Rough figures, taken from calculations and perturbed at random

[approximate HSE06] 4H-SiC, Si vacancy paired with an extra, interstitial H atom (remark: v_Si–H_i can rearrange into a lower defect): -2/-3 level relative to the VBM = 2.4 eV